Approximate values: calculated results with some random noise added.

Within approximate r2SCAN meta-GGA, the energy relative to the main interface site (in place of Si, in the sixth atomic layer of Si0.25Ge0.75) for the Ge/Si₀.₂₅Ge₀.₇₅(001) heterojunction with an interfacial Ge or Si atom replaced by Pb (1.59·10¹⁴ at./cm²) (remark: the alloy is an ordered stand-in) comes to 0.01 eV.
Next is Sn incorporated on Al or Ga sites at the AlAs/GaAs(001) heterojunction interface (1.56·10¹⁴ at./cm²), where approximate HSE06 hybrid DFT puts the energy relative to the main interface site (in place of Ga, in the interior of GaAs) at about 0.04 eV.
With exchange and correlation described by approximate HSE06 hybrid DFT, the energy relative to the main interface site (in place of N, in the interior of GaN) for AlN on (0001) GaN with C substitution for N at the interface (2.85·10¹⁴ at./cm²) is 0.0 eV.
The value we adopt for the approximate r2SCAN meta-GGA energy relative to the main interface site (in place of Ga, in the fifth atomic layer of GaN) of Sn incorporated on Al or Ga sites at the AlN/GaN(0001) heterojunction interface (2.85·10¹⁴ at./cm²) is -0.1 eV.
The approximate r2SCAN meta-GGA prediction for the energy relative to the main interface site (in place of Si, in the first atomic layer of Si) of N substituting for Ge or Si at the Si₀.₅Ge₀.₅/Si(110) heterointerface (1.19·10¹⁴ at./cm²) (remark: another sort of site lies lower; the alloy is an ordered stand-in) is 0.06 eV.
Based on approximate HSE06 hybrid DFT, the energy relative to the main interface site (in place of N, in the fourth atomic layer of GaN) for Al₀.₂₅Ga₀.₇₅N on (0001) GaN with O substitution for N at the interface (2.85·10¹⁴ at./cm²) is estimated at about 0.0 eV.
Here the energy relative to the main interface site (in place of Ga, in the interior of GaN) for Mg in place of Al or Ga at the interface of AlN on GaN(0001) (2.85×10¹⁴ per cm²) is given by approximate HSE06 hybrid DFT as 0.07 eV.
According to approximate HSE06 hybrid DFT, the energy relative to the main interface site (in place of Ge, in the second atomic layer of Ge) for the Br interstitial at the interface between Ge and the Si(110) substrate (1.59·10¹⁴ at./cm²) (remark: another sort of site lies lower) equals about -0.31 eV.
For reference, the approximate r2SCAN meta-GGA energy relative to the main interface site (in place of Si, in the first atomic layer of Si) for Bi incorporated on Ge or Si sites at the boundary between the Ge layer and the underlying Si(001) (1.69·10¹⁴ at./cm²) is 0.1 eV.
Density functional theory with approximate r2SCAN meta-GGA puts the energy relative to the main interface site (in place of As, in the third atomic layer of In0.5Ga0.5As) for P in place of As at the interface of In0.5Al0.5As on In0.5Ga0.5As(001) (1.44×10¹⁴ per cm²) at 0.1 eV.
Question: For the Ge/Si₀.₂₅Ge₀.₇₅(001) heterojunction with an interfacial Ge or Si atom replaced by C (1.59·10¹⁴ at./cm²) (remark: the alloy is an ordered stand-in), what is the energy relative to the main interface site (in place of Ge, in the interior of Si0.25Ge0.75) in approximate HSE06 hybrid DFT? Answer: about 0.03 eV.
Note that the approximate r2SCAN meta-GGA energy relative to the main interface site (as an interstitial, in the interface) for Br_i at the Si₀.₅Ge₀.₅/Si(111) heterointerface (1.95·10¹⁴ at./cm²) (remark: another sort of site lies lower; the alloy is an ordered stand-in) is about -0.01 eV.
The table lists the approximate r2SCAN meta-GGA energy relative to the main interface site (as an interstitial, in the interface) for interstitial Cu at the AlN/GaN(0001) interface (2.85·10¹⁴ at./cm²) as 0.06 eV.
[approximate r2SCAN meta-GGA] The energy relative to the main interface site (in place of As, in the first atomic layer of In0.5Ga0.5As) for Se in place of As at the interface of In0.5Al0.5As on In0.5Ga0.5As(001) (1.44×10¹⁴ per cm²) is about 0.04 eV.
